Rough figures, taken from calculations and perturbed at random.

The short answer is that the approximate HSE binding energy of the complex (neutral defects, positive = bound) for a vacancy–nitrogen defect pair (VP–NP) in gallium phosphide GaP (remark: N_P–v_P can rearrange into a lower defect; v_P can rearrange into a lower defect) is about 0.22 eV.
Modelling a nitrogen–nitrogen defect pair (NO–NO) in cassiterite (SnO<sub>2</sub>) with approximate HSE, one finds that the binding energy of the complex (neutral defects, positive = bound) is 0.06 eV.
Evaluating the binding energy of the complex (neutral defects, positive = bound) for a germanium–gallium defect pair (GeIn–GaIn) in c-In<sub>2</sub>O<sub>3</sub> with approximate HSE gives 0.09 eV.
Within approximate HSE, the binding energy of the complex (neutral defects, positive = bound) for a potassium–zirconium defect pair (K<sub>i</sub>–Zr<sub>Si</sub>) in quartz (SiO<sub>2</sub>) (P3<sub>2</sub>21, no. 154) comes to about 0.94 eV.
Estimated binding energy of the complex (neutral defects, positive = bound) for a cobalt–tin defect pair (Co<sub>i</sub>–Sn<sub>Si</sub>) in Si (approximate HSE): 0.10 eV.
Checked the approximate HSE binding energy of the complex (neutral defects, positive = bound) for a selenium divacancy (VSe–VSe) in 2H-WSe<sub>2</sub> and got 0.3 eV.
The table lists the approximate HSE binding energy of the complex (neutral defects, positive = bound) for a tin–calcium defect pair (SnHf–CaHf) in monoclinic HfO<sub>2</sub> (remark: the host may rearrange around Ca_Hf–Sn_Hf(0); the host may rearrange around Ca_Hf(0)) as about 0.46 eV.
